Hf2PdRuGe2 (P-1) | ML-r²SCAN | reflectance (650 nm) 50.4 %
NdY5Mn4Al8Sn13 (Immm) | ML-r²SCAN | reflectance (650 nm) 57.2 %
Al1 Ca2 Ir2 Sn3 (Cm, no. 8) | ML-r²SCAN | reflectance (650 nm) 48.4 %
C1 Cr3 Mn1 (Cmcm, no. 63) | ML-r²SCAN | reflectance (650 nm) 54.3 %
Au6 Cu3 P3 Pt5 (I-42m, no. 121) | ML-r²SCAN | reflectance (650 nm) 57.0 %
Fe1 Mn1 Pd8 Zn6 (P-1, no. 2) | ML-r²SCAN | reflectance (650 nm) 61.1 %
AgAuZn2 (Fm-3m) | ML-r²SCAN | reflectance (650 nm) 92.6 %
Au2 Ge4 La1 Y1 (Immm, no. 71) | ML-r²SCAN | reflectance (650 nm) 53.2 %
Ba3 Fe28 Ga7 (Pmm2, no. 25) | ML-r²SCAN | reflectance (650 nm) 56.1 %
Ca3PrMg12Si2Ni2 (Pbcm) | ML-r²SCAN | reflectance (650 nm) 61.9 %
Bi3 Dy1 Gd5 P2 Pd4 (R3m, no. 160) | ML-r²SCAN | reflectance (650 nm) 44.6 %
Ba1 Ge2 Rh1 (Cmcm, no. 63) | ML-r²SCAN | reflectance (650 nm) 50.6 %
B2BiOF (I-4m2) | ML-r²SCAN | reflectance (650 nm) 36.4 %
Pt8 Zn1 (I4/mmm, no. 139) | ML-r²SCAN | reflectance (650 nm) 74.1 %
NdGaSi3 (I4mm) | ML-r²SCAN | reflectance (650 nm) 64.3 %
Ga1 N1 Ti1 V1 (P6_3mc, no. 186) | ML-r²SCAN | reflectance (650 nm) 51.6 %
Mn2 P2 Zr1 (I4/mmm, no. 139) | ML-r²SCAN | reflectance (650 nm) 52.9 %
Ag1 Ga1 Ti2 (F-43m, no. 216) | ML-r²SCAN | reflectance (650 nm) 50.6 %
Ir2 Si2 Th1 (I4/mmm, no. 139) | ML-r²SCAN | reflectance (650 nm) 46.4 %
Zr3Zn12Al (P4/mmm) | ML-r²SCAN | reflectance (650 nm) 53.2 %
Ag6 Au2 Sb1 (Immm, no. 71) | ML-r²SCAN | reflectance (650 nm) 75.3 %
Hf1 Ni4 Si4 Zr2 (Immm, no. 71) | ML-r²SCAN | reflectance (650 nm) 50.9 %
Sr6Ag5In (Immm) | ML-r²SCAN | reflectance (650 nm) 45.6 %
Cu3 Ni1 Se4 (P4_2/m, no. 84) | ML-r²SCAN | reflectance (650 nm) 54.7 %